Formula, Symmetry, Theory, Result
Mg3Rh4Sn, "P4/mmm, no. 123", ML-r²SCAN, bare plasma frequency ωpl 5.44 eV
CrNiRh2, "Pmmm, no. 47", ML-r²SCAN, bare plasma frequency ωpl 4.95 eV
Ca3Zr2Al4, "C2/m, no. 12", ML-r²SCAN, bare plasma frequency ωpl 2.01 eV
HfCrRuGa, F-43m, ML-r²SCAN, bare plasma frequency ωpl 0.54 eV
SrSc7Ni3Ge3, Pmc21, ML-r²SCAN, bare plasma frequency ωpl 1.69 eV
Ca5BPt3Rh, "C2/c, no. 15", ML-r²SCAN, bare plasma frequency ωpl 2.61 eV
Sc4Rh3Si, "Pmmm, no. 47", ML-r²SCAN, bare plasma frequency ωpl 4.10 eV
CoAg2Ni2, "P-1, no. 2", ML-r²SCAN, bare plasma frequency ωpl 5.54 eV
Mg5Pd4In, P4/mmm, ML-r²SCAN, bare plasma frequency ωpl 6.45 eV
Sr4Zr2Mn3Zn9Co6, "P-4m2, no. 115", ML-r²SCAN, bare plasma frequency ωpl 2.21 eV
YNi2In5, "Immm, no. 71", ML-r²SCAN, bare plasma frequency ωpl 4.50 eV
Ta3Ni7Te2, "P-4m2, no. 115", ML-r²SCAN, bare plasma frequency ωpl 2.92 eV
Ti2AuGa3Al4, P-4m2, ML-r²SCAN, bare plasma frequency ωpl 3.23 eV
MnCo6Ni, "Fm-3m, no. 225", ML-r²SCAN, bare plasma frequency ωpl 6.20 eV
CdCo4As12, Im-3m, ML-r²SCAN, bare plasma frequency ωpl 2.45 eV
Ba3Mg10Sn4Ge2Au5, "P4/nmm, no. 129", ML-r²SCAN, bare plasma frequency ωpl 3.46 eV
HfTiNbZn, "P4mm, no. 99", ML-r²SCAN, bare plasma frequency ωpl 4.19 eV
Y6GaSe5, "C2/m, no. 12", ML-r²SCAN+rVV10, bare plasma frequency ωpl 4.20 eV
Zr4CoRu3, "P4/mmm, no. 123", ML-r²SCAN, bare plasma frequency ωpl 3.83 eV
Si3SbS6, "P2_1/m, no. 11", ML-r²SCAN+rVV10, bare plasma frequency ωpl 1.63 eV
NbNiOs, Pmn21, ML-r²SCAN, bare plasma frequency ωpl 3.42 eV
HfMn4Pt15, "P4/mmm, no. 123", ML-r²SCAN, bare plasma frequency ωpl 4.36 eV
Ba4TiNb5CrO16, "R-3m, no. 166", ML-r²SCAN+U, bare plasma frequency ωpl 1.83 eV
La3Cu3Si, "C2/m, no. 12", ML-r²SCAN, bare plasma frequency ωpl 2.17 eV
La4MnZn, "C2/m, no. 12", ML-r²SCAN, bare plasma frequency ωpl 2.50 eV
SrOs4B4, "P4_2/n, no. 86", ML-r²SCAN, bare plasma frequency ωpl 2.13 eV
ZrNiRh2B, "P4/mmm, no. 123", ML-r²SCAN, bare plasma frequency ωpl 3.37 eV
BaPt6B2, "P6/mmm, no. 191", ML-r²SCAN, bare plasma frequency ωpl 4.58 eV
ordered Hf0.25Zr0.75C, "Cmmm, no. 65", ML-r²SCAN, bare plasma frequency ωpl 3.26 eV
Cr6Mo2Ir3Pt3W2, P3m1, ML-r²SCAN, bare plasma frequency ωpl 2.80 eV
V7Ti3, "C2/m, no. 12", ML-r²SCAN, bare plasma frequency ωpl 3.11 eV
ZnCo2Te3Se, P-31m, "ML-r²SCAN+rVV10, from the Fermi surface", average plasma frequency 1.83 eV